Surrogate-model predictions

1. TaB2 (0001)/CoSn (20-21) interface: ML-estimated r2SCAN+rVV10 work of separation 4 J/m²
2. TiO2 (110) (P42/mnm)/SrUO4 (01-12) interface: ML-estimated r2SCAN+rVV10 work of separation 1.2 J/m²